1. Nb2SeO5 [I41/amd]: ML-r²SCAN shear modulus 52 GPa
2. Ti₇Nb₂Ga₄W₄ [P4₂/mmc]: ML-r²SCAN shear modulus 63 GPa
3. VPt2Zn [P4/mmm]: ML-r²SCAN shear modulus 100 GPa
4. CuMoO₃ [R3̄c]: ML-r2SCAN+U+rVV10 shear modulus 86 GPa
5. MnIn31Sb31Se [R3m]: ML-r2SCAN+rVV10 shear modulus 20.9 GPa
6. NbRu5Ga4 [P4/mmm]: ML-r²SCAN shear modulus 102 GPa
7. Y4C2Cl5 [C2/m]: ML-r2SCAN+rVV10 shear modulus 25.3 GPa
8. Al₂Co₃Sn₂ [R3m]: ML-r²SCAN shear modulus 77 GPa